# Learned estimates of DFT results for known or invented materials

tetragonal Br5 Co1 Tl3 [I4/mcm, no. 140]; ML-r²SCAN+U+rVV10; Poisson's ratio ν: 0.29